{"compound": "tetragonal Y4GeBi2Se", "space_group": "P-4m2", "method": "ML-r²SCAN+rVV10", "remark": "without LO-TO splitting", "maximum zone-center phonon frequency (no LO-TO splitting) [cm-1]": 197}
{"compound": "orthorhombic MgGa3SiN5", "space_group": "C2221", "method": "ML-r2SCAN meta-GGA", "remark": "without LO-TO splitting", "maximum zone-center phonon frequency (no LO-TO splitting) [cm-1]": 835}
{"compound": "Na2CuTiO4", "space_group": "C2/m", "method": "ML-r²SCAN+U", "remark": "without LO-TO splitting", "maximum zone-center phonon frequency (no LO-TO splitting) [cm-1]": 631}
{"compound": "orthorhombic Cu2Si3O7", "space_group": "Cmc21", "method": "ML-r²SCAN+U", "remark": "without LO-TO splitting", "maximum zone-center phonon frequency (no LO-TO splitting) [cm-1]": 1195}
{"compound": "monoclinic Ba(SSiN)Cl", "space_group": "P21/m", "method": "ML-r2SCAN meta-GGA", "remark": "without LO-TO splitting", "maximum zone-center phonon frequency (no LO-TO splitting) [cm-1]": 1056}
{"compound": "trigonal SrLuIrO6", "space_group": "P312", "method": "ML-r2SCAN meta-GGA", "remark": "without LO-TO splitting", "maximum zone-center phonon frequency (no LO-TO splitting) [cm-1]": 700}
{"compound": "triclinic VCoCuAl", "space_group": "P-1", "method": "ML-r2SCAN meta-GGA", "remark": "without LO-TO splitting", "maximum zone-center phonon frequency (no LO-TO splitting) [cm-1]": 349}
{"compound": "triclinic La2SnO5", "space_group": "P-1", "method": "ML-HSE06 hybrid DFT", "remark": "without LO-TO splitting", "maximum zone-center phonon frequency (no LO-TO splitting) [cm-1]": 695}
{"compound": "orthorhombic BaMgGe2O6", "space_group": "Amm2", "method": "ML-HSE06 hybrid DFT", "remark": "without LO-TO splitting", "maximum zone-center phonon frequency (no LO-TO splitting) [cm-1]": 890}
{"compound": "monoclinic Y2In2Te3S3", "space_group": "P21/c", "method": "ML-r²SCAN+rVV10", "remark": "without LO-TO splitting", "maximum zone-center phonon frequency (no LO-TO splitting) [cm-1]": 339}
{"compound": "trigonal MgScHfN3", "space_group": "P3112", "method": "ML-r2SCAN meta-GGA", "remark": "without LO-TO splitting", "maximum zone-center phonon frequency (no LO-TO splitting) [cm-1]": 660}
{"compound": "cubic PdMg5", "space_group": "F-43m", "method": "ML-r2SCAN meta-GGA", "remark": "without LO-TO splitting", "maximum zone-center phonon frequency (no LO-TO splitting) [cm-1]": 343}
{"compound": "triclinic C14H8CuF4N4O4", "space_group": "P-1", "method": "ML-r²SCAN+rVV10", "remark": "without LO-TO splitting", "maximum zone-center phonon frequency (no LO-TO splitting) [cm-1]": 3329}
{"compound": "orthorhombic SrAg2SnSe4", "space_group": "I222", "method": "ML-r²SCAN+rVV10", "remark": "without LO-TO splitting", "maximum zone-center phonon frequency (no LO-TO splitting) [cm-1]": 244}
{"compound": "triclinic Ca4Ti11O26", "space_group": "P1", "method": "ML-r2SCAN meta-GGA", "remark": "without LO-TO splitting", "maximum zone-center phonon frequency (no LO-TO splitting) [cm-1]": 853}
{"compound": "orthorhombic Rb2BaPd2Rh2S5", "space_group": "Fmmm", "method": "ML-r2SCAN meta-GGA", "remark": "without LO-TO splitting", "maximum zone-center phonon frequency (no LO-TO splitting) [cm-1]": 375}
{"compound": "hexagonal FeB6As3O18", "space_group": "P63", "method": "ML-r2SCAN meta-GGA", "remark": "without LO-TO splitting", "maximum zone-center phonon frequency (no LO-TO splitting) [cm-1]": 1468}
{"compound": "orthorhombic calcium tellurate", "space_group": "Pbcn", "method": "ML-r²SCANh", "remark": "without LO-TO splitting", "maximum zone-center phonon frequency (no LO-TO splitting) [cm-1]": 805}
{"compound": "monoclinic CaCo3(P2O7)2", "space_group": "P21/c", "method": "ML-r²SCAN+U", "remark": "without LO-TO splitting", "maximum zone-center phonon frequency (no LO-TO splitting) [cm-1]": 1219}
{"compound": "tetragonal sodium perchlorate", "space_group": "I41/a", "method": "ML-r2SCAN meta-GGA", "remark": "without LO-TO splitting", "maximum zone-center phonon frequency (no LO-TO splitting) [cm-1]": 1144}
{"compound": "rhombohedral NaSr3PdTe6", "space_group": "R-3c", "method": "ML-r2SCAN meta-GGA", "remark": "without LO-TO splitting", "maximum zone-center phonon frequency (no LO-TO splitting) [cm-1]": 179}
{"compound": "rhombohedral CsKPbTiO4", "space_group": "R3", "method": "ML-r2SCAN meta-GGA", "remark": "without LO-TO splitting", "maximum zone-center phonon frequency (no LO-TO splitting) [cm-1]": 799}
{"compound": "rhombohedral DyH2I", "space_group": "R-3m", "method": "ML-r2SCAN meta-GGA", "remark": "without LO-TO splitting", "maximum zone-center phonon frequency (no LO-TO splitting) [cm-1]": 1258}
{"compound": "monoclinic ScSb3S6", "space_group": "P21/m", "method": "ML-r²SCAN+rVV10", "remark": "without LO-TO splitting", "maximum zone-center phonon frequency (no LO-TO splitting) [cm-1]": 355}